These calculated values have been blurred a little, so none is exact.

The E_bind (neutral pair from neutral constituents, positive = bound) obtained with approximate DFT-HSE06 for Sn on Ga's site next to a vacancy of N in wurtzite GaN (P63mc) is 1.26 eV.
The E_bind (neutral pair from neutral constituents, positive = bound) for the Sr-La pair (Sr_Hf–La_Hf) in HfZrO4 (HZO) (Pc, an ordered alloy), according to approximate DFT-HSE06, is 0.1 eV.
Approximate DFT-HSE06 | Si on Ga's site next to Si on Ga's site in InGaZnO4 (P2/m, an ordered alloy) | E_bind (neutral pair from neutral constituents, positive = bound) | about -0.38 eV
[approximate DFT-HSE06] The E_bind (neutral pair from neutral constituents, positive = bound) for the Li-Au pair (Li_i–Au_Si) in Si (silicon) is about 1.15 eV.
Here the E_bind (neutral pair from neutral constituents, positive = bound) for Bi on Si's site next to P on Si's site in diamond cubic Si (Fd-3m) is given by approximate DFT-HSE06 as 0.8 eV.
For the E_bind (neutral pair from neutral constituents, positive = bound) of the H-Si pair (H_i–Si_In) in CuAu-I ordered InGaAs2 (P-4m2, an ordered alloy), approximate DFT-HSE06 yields -0.2 eV.
According to approximate DFT-HSE06, the E_bind (neutral pair from neutral constituents, positive = bound) for the Zn-C pair (Zn_Ga–C_O) in β-gallia (C2/m) equals about 1.33 eV.
As for Ti on Hf's site next to interstitial N in monoclinic HfO2 (P21/c) (remark: Ti_Hf–N_i can rearrange into a lower defect; N_i can rearrange into a lower defect), the E_bind (neutral pair from neutral constituents, positive = bound) with approximate DFT-HSE06 comes out at about 0.57 eV.
At the approximate DFT-HSE06 level, the E_bind (neutral pair from neutral constituents, positive = bound) for the O-Hf pair (O_N–Hf_Al) in AlN (aluminum nitride) is 1.53 eV.
Approximate DFT-HSE06 E_bind (neutral pair from neutral constituents, positive = bound) for In on Si's site next to In on Si's site in diamond cubic Si (Fd-3m): about 1.12 eV.
Going by approximate DFT-HSE06, the E_bind (neutral pair from neutral constituents, positive = bound) for the Ti-Sn pair (Ti_Ga–Sn_Ga) in monoclinic gallia should be 0.13 eV.
Density functional theory with approximate DFT-HSE06 puts the E_bind (neutral pair from neutral constituents, positive = bound) for the H-Hf pair (H_i–Hf_Al) in alpha-aluminium oxide (R-3c) at about 4.3 eV.
For a system consisting of the vacancy-Cl pair (V_Si–Cl_C) in 4H-silicon carbide (remark: v_Si can rearrange into a lower defect), the approximate DFT-HSE06 E_bind (neutral pair from neutral constituents, positive = bound) is 7.5 eV.
At the approximate DFT-HSE06 level, the E_bind (neutral pair from neutral constituents, positive = bound) for the Hf-F pair (Hf_Al–F_O) in rhombohedral lanthanum aluminum oxide is -0.36 eV.
When the H-Na pair (H_i–Na_Zn) in zincblende zinc(II) sulfide (F-43m) is treated with approximate DFT-HSE06, the E_bind (neutral pair from neutral constituents, positive = bound) is 3.77 eV.
With exchange and correlation described by approximate DFT-HSE06, the E_bind (neutral pair from neutral constituents, positive = bound) for the H-vacancy pair (H_i–V_C) in zincblende silicon carbide is about 2.9 eV.
The predicted E_bind (neutral pair from neutral constituents, positive = bound) for P on Ge's site next to P on Ge's site in α-quartz GeO2 (P3121) (remark: the host may rearrange around P_Ge–P_Ge(0)), using approximate DFT-HSE06, is about 1.3 eV.
